Estimates, from a fitted model

# ML-estimated shear modulus μ [GPa]
Si₂O is 45.0
Yb₀.₂₁₆Ta₀.₃₂₄Fe₀.₃₇Al₀.₀₉ is 58
AlNi₀.₃Pd₀.₇ is 62
TiMo is 51
CuSeO4 is 29.1
BaCo2O4 (Cmc21) is 34.8
KNa₂Ge₁₇ (Fd-3m) is 28.8
Ti₃Si₀.₃Ge₀.₇C₂ is 133
ErNb10V2 is 39.3
Bi₈Ir₅ is 40.5
Zr3P2 is 70
Te₀.₉₉Rh₀.₀₁ is 16.3
Sr₂Ga₂SiSe₅S₂ is 21.5
Cl₂H₆Co is 7.6
Tl₀.₉Cs₀.₁Cl is 7.6
Tl₉Pd₃CBr₁₅Cl is 6.4
NbMn is 90
Y₂BaAl₂O₇ is 91
K₂.₄Ga₀.₉₆Si₀.₀₄ is 3.42
FV₁.₈₈Bi₀.₁₂ is 51
Mn₂GeO is 52
Ta₄ON₃ is 157
Al₀.₈Ni₁.₅₈Ge₄.₇₄W₀.₈₈ (Pm-3m) is 75
Fe₀.₈₅Ni₀.₁₅ is 68